Estimates from a network trained on simulations for known or invented materials (not calculations).

Within ML-r2SCAN, Sc2GeS [R-3m] is found to have a bulk modulus B_0 of 87 GPa.
Within ML-r2SCAN, Sc4Co2RhZn [R-3m] is found to have a bulk modulus B_0 of 102 GPa.
Within ML-r2SCAN, Li11ZrBi5 [Cm, monoclinic] is found to have a bulk modulus B_0 of 28.0 GPa.
Te3P4S3 [C2, monoclinic] was studied in ML-r²SCAN+rVV10, where its bulk modulus B_0 equals 20.8 GPa.
Within ML-r2SCAN, Zr2Pd2AlBi [P1, triclinic] is found to have a bulk modulus B_0 of 122 GPa.
Er3Ga2Ge7Rh9 [C2/c, monoclinic] was studied in ML-r2SCAN, where its bulk modulus B_0 equals 162 GPa.
Within ML-r2SCAN, InAsF6 [R-3m, rhombohedral] is found to have a bulk modulus B_0 of 21.1 GPa.
Within ML-r2SCAN, Ca2Rh4InGa3 [P-4m2] is found to have a bulk modulus B_0 of 110 GPa.
MgTl [Pm-3m, cubic] was studied in ML-r²SCAN+rVV10, where its bulk modulus B_0 equals 45.6 GPa.
ThOs2Sn [Fm-3m, cubic] was studied in ML-r2SCAN, where its bulk modulus B_0 equals 176 GPa.
Within ML-r2SCAN, LaMg2Al18ZnPd2 [Fdd2, orthorhombic] is found to have a bulk modulus B_0 of 86 GPa.
Within ML-r2SCAN, Ti4MnPt5 [Pmmm, orthorhombic] is found to have a bulk modulus B_0 of 197 GPa.